Surrogate-model predictions

orthorhombic Cr3C2(101) grown on hexagonal Y5Ge3(10-10) / ML-r²SCAN+rVV10 / separation work: 3.2 J m⁻²
P-421c Pd4S(100) on Fm-3m Pt(110) / ML-r²SCAN+rVV10 / separation work: 3.6 J m⁻²